Estimated by a model fitted to DFT

formula & method & remark & work of separation [J/m2] \\
\hline
R-3m Bi(01-12) on I41/amd WB(001) & ML-r2SCAN+rVV10 & - & 1.63 \\
Ir (100)/Y5Si3 (10-10) & ML-r2SCAN+rVV10 & - & 5.51 \\
TiRu (110)/LaCuO3 (01-12) & ML-r2SCAN+rVV10 & - & 6.56 \\
P42/mnm CoGa3(111) on Cmcm YGe(010) & ML-r2SCAN+rVV10 & - & 2.17 \\
Pnma Bi2S3(100) on Fm-3m LiBr(100) & ML-r2SCAN+rVV10 & - & 0.29 \\
Cu (111)/ZnAl2O4 (001) interface & ML-r2SCAN+rVV10 & this method failed a lab check: a work of adhesion's change between two substrates & 0.93 \\
Os (10-10)/CoSn (10-10) & ML-r2SCAN+rVV10 & - & 4.78 \\
NdSe (100)/As2O5 (100) & ML-r2SCAN+rVV10 & this method failed a lab check: work of separation & 2.9 \\
InBi (001)/Pt (111) & ML-r2SCAN+rVV10 & - & 1.72 \\
Ta (110)/ZrSi (111) interface & ML-r2SCAN+rVV10 & this method has passed no lab check, and failed one on pairs that react & 4.03 \\
Hf2Te (001)/MoP (10-11) & ML-r2SCAN+rVV10 & - & 2.18 \\
MgAu (111)/Mg (0001) & ML-r2SCAN+rVV10 & - & 1.88 \\
Pm-3m NdCd(100) on Pm-3m LaAlO3(110) & ML-r2SCAN+rVV10 & this method failed a lab check: work of separation & 1.68 \\
Pa (110)/AgLaOS (001) & ML-r2SCAN+rVV10 & this method failed a lab check: work of separation & 2.76 \\
AcH2 (111)/SiO2 (101) [P41212] & ML-r2SCAN+rVV10 & this method failed a lab check: work of separation & 2.52 \\
Fd-3m MgCu2(110) on Fm-3m Cu(110) & ML-r2SCAN+rVV10 & - & 3.57 \\
Fm-3m Co2FeGa(100) on I-4 Cu2ZnSnSe4(100) & ML-r2SCAN+rVV10 & this method failed a lab check: work of separation & 2.36 \\
Bi (01-12)/YScO3 (100) & ML-r2SCAN+rVV10 & this method failed a lab check: work of separation & 0.5 \\
I4/mcm Mo5Si3(100) on Fm-3m CsH(100) & ML-r2SCAN+rVV10 & this method failed a lab check: work of separation & 1.18 \\
CoPt (001)/RbSmO2 (10-11) & ML-r2SCAN+rVV10 & this method failed a lab check: work of separation & 0.89 \\
Pnma BaSi2O5(100) on Pm-3m RbHgF3(100) & ML-r2SCAN+rVV10 & - & 1.13 \\
Imm2 Cu2GeTe3(010) on Pm-3m ScAl3(110) & ML-r2SCAN+rVV10 & - & 1.68 \\
Mo (110)/RuAl (110) & ML-r2SCAN+rVV10 & - & 5.01 \\
Ba3MgNb2O9 (11-20)/ZnSe (110) & ML-r2SCAN+rVV10 & - & 0.8 \\
V(110) on Ti-ended TiB2(0001) (aluminium diboride structure) & ML-r2SCAN+rVV10 & this method has passed no lab check, and failed one on pairs that react & 4.86 \\
Ho2O2Se (0001)/BaMg2As2 (0001) & ML-r2SCAN+rVV10 & - & 0.88 \\
YRh2 (111)/TaSi2 (0001) & ML-r2SCAN+rVV10 & - & 3.69 \\
HfH2 (101)/BP (110) & ML-r2SCAN+rVV10 & this method failed a lab check: work of separation & 2.23 \\
I4/mcm Mo5Si3(110) on Pmc21 ScAlN2(110) [wurtzite (10-10)] & ML-r2SCAN+rVV10 & this method failed a lab check: work of separation & 2.3 \\
AgMg(110) on KMgF3(110) (cubic perovskite structure) & ML-r2SCAN+rVV10 & this method failed a lab check: a work of adhesion's change between two substrates & 0.68 \\
NbSi2 (10-10)/Ca3AsN (100) & ML-r2SCAN+rVV10 & this method failed a lab check: work of separation & 2.53 \\
In (110)/BaMoO4 (101) & ML-r2SCAN+rVV10 & this method failed a lab check: work of separation & 0.42 \\